These calculated values have been blurred a little, so none is exact

Q: What does approximate HSE06 give for substitutional Zr on the Hf site and Zr occupying one Hf site side by side in monoclinic HfO2?
A: The 0/-1 level relative to the VBM is 5.37 eV.

Task: estimate the approximate HSE06 result for the Au_Si substitutional defect next to Se on the Si sublattice in diamond cubic Si in Fd-3m.
Answer: ε(+2/+1) above the valence band maximum 0.05 eV

Task: estimate the approximate HSE06 result for Sc on Al's site next to Si on Al's site in wurtzite AlN.
Answer: transition level above valence band (0/-1) 5.61 eV

Task: estimate the approximate HSE06 result for the oxygen vacancy beside chlorine on the oxygen site in monoclinic ZrO2.
Answer: thermodynamic charge transition level (0/-1) from the valence band 5.23 eV

Task: estimate the approximate HSE06 result for the Al-on-Hf substitution with the Ta_Hf substitutional defect as its nearest neighbour in HfZrO4 in Pc (an ordered alloy) (remark: some electrons of Al_Hf–Ta_Hf(-4) may be the host's own; Al_Hf–Ta_Hf(-4) may not be converged).
Answer: energy of the -2/-4 transition above the valence band top 5.06 eV